Estimated by a model fitted to DFT

At the estimated r2SCAN+rVV10 level, Fm-3m Ir(100) on Pm-3m TbMg(110) shows a W_sep of 4.58 J m-2.
According to estimated r2SCAN+rVV10, I4/mmm HfH2 (112) with a Fd-3m ScNi2 (100) overlayer has a W_sep of 3.76 J m-2.
At the estimated r2SCAN+rVV10 level, the KBr (001)–W (110) interface (remark: this method failed a lab check: a work of adhesion's change between two substrates) shows a W_sep of 0.52 J m-2.
At the estimated r2SCAN+rVV10 level, P63/mmc Nb2AlC (10-10) with a P42/mnm Ti2N (111) overlayer shows a W_sep of 2.61 J m-2.
At the estimated r2SCAN+rVV10 level, Pm-3m LaMg(100) on R-3c LaCuO3(10-14) shows a W_sep of 5.73 J m-2.
According to estimated r2SCAN+rVV10, I-43d Y2C3 (110) with a Pm-3m ScPt (110) overlayer has a W_sep of 1.97 J m-2.
According to estimated r2SCAN+rVV10, Cmcm CaSO4 (100) with a P63/mmc K3Bi (0001) overlayer has a W_sep of 0.49 J m-2.
At the estimated r2SCAN+rVV10 level, P63/mmc Ti (0001) with an I41md NbAs (001) overlayer shows a W_sep of 4.57 J m-2.
According to estimated r2SCAN+rVV10, Fm-3m PmPo(100) on F-43m InSb(110) (remark: this method failed a lab check: work of separation) has a W_sep of 0.91 J m-2.
According to estimated r2SCAN+rVV10, the ReB2 (10−10)–La (111) interface (remark: this method has passed no lab check, and failed one on pairs that react) has a W_sep of 3.54 J m-2.
According to estimated r2SCAN+rVV10, P21/m ZrSe3 (001) with a F-43m BN (100) overlayer has a W_sep of 0.47 J m-2.
According to estimated r2SCAN+rVV10, Fm-3m Ir(100) on Pm-3m ZrRu(100) has a W_sep of 5.98 J m-2.
According to estimated r2SCAN+rVV10, P63/mmc Hf(0001) on P63/mmc Cr2AlC(0001) has a W_sep of 4.89 J m-2.
At the estimated r2SCAN+rVV10 level, Fm-3m ScB12 (110) with a P6/mmm ZrB2 (11-20) overlayer shows a W_sep of 4.47 J m-2.
At the estimated r2SCAN+rVV10 level, P-4m2 InGaP2 (112) [zincblende (110)] with a Pm-3m KMgF3 (110) overlayer shows a W_sep of 0.84 J m-2.
According to estimated r2SCAN+rVV10, the C-terminated WC (0001)–Bi (0001) interface (remark: this method has passed no lab check, and failed one on pairs that react) has a W_sep of 1.54 J m-2.